ML estimates for possibly hypothetical materials:

Sc4Nb2C5 (space group No. 8) by ML-r2SCAN => Young's modulus 294 GPa
Mg3GaZnTe4 (space group I-4m2) by ML-r2SCAN+rVV10 => Young's modulus 31.3 GPa